Properties predicted by machine learning for known or invented materials (not calculations)

Within ML-r2SCAN, neutral V_O in MnZnRuWO7 in P-1 (O-rich) is found to have a formation energy before relaxation of 4.61 eV.

Within ML-r2SCAN, a neutral Ba vacancy in Ba2PtO4 in I4/mmm (Ba-rich) is found to have a formation energy before relaxation of 8.3 eV.

Neutral V_Sr in Sr2BAs2F in Pnma (Sr-rich) was studied in ML-r2SCAN, where its formation energy before relaxation equals 6.2 eV.

Within ML-r2SCAN, a neutral Co vacancy in NiCo4TaS8 in R3m (Co-rich) is found to have a formation energy before relaxation of 1.57 eV.